Values estimated by a neural network for known or invented materials:

triclinic CdNiTi2O7 (space group P-1, triclinic) was studied in ML-HSE06, where its predicted electronic band gap equals 2.12 eV.
Within ML-HSE06, monoclinic ordered SrHf0.5Zr0.5Sb2 (space group P2/m, monoclinic) is found to have a predicted electronic band gap of 0.00 eV.
Within ML-HSE06, hexagonal ZnPd3As16F48 (space group P-62m, hexagonal) is found to have a predicted electronic band gap of 2.64 eV.
Within ML-HSE06, triclinic CuHgMgZnAlTe5 (space group P1, triclinic) is found to have a predicted electronic band gap of 1.80 eV.
Within ML-HSE06, monoclinic La2Rh2Sn3 (space group C2/m, monoclinic) is found to have a predicted electronic band gap of 0.00 eV.
hexagonal Ba3Mn2ScO9 (space group P63/mmc, hexagonal) was studied in ML-HSE06, where its predicted electronic band gap equals 0.00 eV.
CsYW2O8 (space group P-3m1) was studied in ML-HSE06, where its predicted electronic band gap equals 6.27 eV.
Within ML-HSE06, monoclinic NaPb2MoF8 (space group P2/m, monoclinic) is found to have a predicted electronic band gap of 3.59 eV.
CsRbAl4I12F2 (space group P-1) was studied in ML-HSE06, where its predicted electronic band gap equals 4.37 eV.
Within ML-DD-r2SCANH with spin-orbit coupling, Ba16PtO17 (space group P21/m) is found to have a predicted electronic band gap of 3.52 eV.
HgSnAlSiAs4 (space group Pc) was studied in ML-HSE06, where its predicted electronic band gap equals 0.05 eV.
Within ML-HSE06, K3LiMo2O8 (space group P-3m1) is found to have a predicted electronic band gap of 6.00 eV.